Estimated by a model fitted to DFT

Calculations on Co2MnGe(110) (Fm-3m) on top of Ti(10-10) (P63/mmc) with ML-estimated r²SCAN+rVV10 yield a W_sep of 4.6 J/m2.
With ML-estimated r²SCAN+rVV10, we obtain for MoB2(10-14) (R-3m) on top of Ti5Si3(10-10) (P63/mcm) a W_sep of 4.03 J/m2.
Calculations on NaRhO2(10-14) (R-3m) on top of LiC(011) (Immm) with ML-estimated r²SCAN+rVV10 yield a W_sep of 1.61 J/m2.
With ML-estimated r²SCAN+rVV10, we obtain for PtTe(0001) (R-3m) on top of Ni(100) (Fm-3m) a W_sep of 2.25 J/m2.
With ML-estimated r²SCAN+rVV10, we obtain for NiS(02-21) (R3m) on top of LaSb(100) (Fm-3m) a W_sep of 1.34 J/m2.
Calculations on CoPt(001) (P4/mmm) on top of CaO(100) (Fm-3m) with ML-estimated r²SCAN+rVV10 (remark: this method failed a lab check: work of separation) yield a W_sep of 1.01 J/m2.
Calculations on PtCoO2(0001) (R-3m) on top of AuBr(001) (P42/ncm) with ML-estimated r²SCAN+rVV10 (remark: this method failed a lab check: work of separation) yield a W_sep of 1.24 J/m2.
Calculations on B-terminated YB2(0001) with a Re(0001) overlayer with ML-estimated r²SCAN+rVV10 (remark: this method has passed no lab check, and failed one on pairs that react) yield a W_sep of 6.2 J/m2.
With ML-estimated r²SCAN+rVV10, we obtain for Ti5Te4(110) (I4/m) on top of SiO2(10-10) (P3221) (remark: this method failed a lab check: work of separation) a W_sep of 1.61 J/m2.
Calculations on Ni(111) (Fm-3m) on top of Ni3P(100) (I-4) with ML-estimated r²SCAN+rVV10 yield a W_sep of 3.83 J/m2.
With ML-estimated r²SCAN+rVV10, we obtain for Pbca PdSe2(001) on P4/nmm BiOI(001) a W_sep of 0.32 J/m2.
With ML-estimated r²SCAN+rVV10, we obtain for R-3m GeSb2Te4(0001) on I4/mmm Ba2PbO4(001) a W_sep of 0.41 J/m2.
Calculations on P63/mmc Ta4AlC3(0001) on R-3m Ba3Nb2O8(01-15) with ML-estimated r²SCAN+rVV10 (remark: this method failed a lab check: work of separation) yield a W_sep of 1.62 J/m2.
With ML-estimated r²SCAN+rVV10, we obtain for Fd-3m CoCr2O4(111) on Pnnm FeAs2(010) a W_sep of 1.16 J/m2.
Calculations on Ca(001) on Nb-ended NbB2(0001) (aluminium diboride structure) with ML-estimated r²SCAN+rVV10 (remark: this method has passed no lab check, and failed one on pairs that react) yield a W_sep of 2.03 J/m2.
With ML-estimated r²SCAN+rVV10, we obtain for Tc(0001) (P63/mmc) on top of Gd3GaO6(110) (Cmc21) (remark: this method failed a lab check: work of separation) a W_sep of 1.59 J/m2.